Machine-learning estimates, not calculations

| crystal | symmetry | system | theory | remark | result |
|---|---|---|---|---|---|
| bixbyite In2O3 | - | manganese atom at an interstitial site paired with an extra, interstitial nickel atom | ML-predicted HSE06 | shallow levels aren't counted | ε(+1/0) referenced to the valence band edge 2.49 eV |
| rutile SnO2 | P42/mnm | Na on Sn's site next to interstitial Co | ML-HSE06 | shallow levels aren't counted | +1/0 level relative to the VBM 1.09 eV |